Neural-network predictions for materials that may not exist (not calculations)

Compound & Space group & Method & Result \\
\hline
monoclinic Si$_{2}$H$_{6}$N$_{3}$Ga$_{4}$PS & Cc & ML-r²SCAN+rVV10 & effective mass (holes) 1.69 m_0 \\
monoclinic Mg$_{4}$Mn$_{2}$Ir$_{6}$Se$_{15}$ & Cc & ML-r²SCAN & effective mass (holes) 2.52 m_0 \\
LiCdHMgO3 & C2/c & ML-r²SCAN+rVV10 & effective mass (holes) 2.49 m_0 \\
triclinic Be$_{3}$Al$_{3}$N$_{5}$ & P-1 & an ML model of a calculation of effective masses (r²SCAN on HSE06's structure, without spin-orbit coupling) & mean hole effective mass m$_{h}$* 1.71 m_0 \\